Estimates, from a fitted model

# ML-estimated band gap [electronvolts]; ML-estimated bulk modulus K [gigapascals]; ML-estimated Young's modulus [GPa]; ML-estimated formation enthalpy per atom [eV/atom]; ML-estimated thermal conductivity [W/(m K)]
GaSbSe3 (Pnma, #62): 1.6, 27.4, 36, -0.48, 1.06
Mn0.6Mg0.4SiN2: 3.7, 186, 250, -1.2, 9.8
In0.1Al0.9Sb: 1.6, 55, 72, -0.24, 13.4
Li0.93Zn0.1Ge1.9Ga0.07N3: 3.7, 140, 210, -0.50, 16.3
Sc3Si6N11: 4.1, 194, 310, -1.5, 14.0
Hg4Sb1.7Ce0.3I3: 1.5, 22.6, 27, -0.36, 0.348
In5Cd4CsS12: 2.4, 45.4, 50, -0.8, 1.35
CoSn3K2Se8: 1.5, 20.9, 26, -0.67, 0.66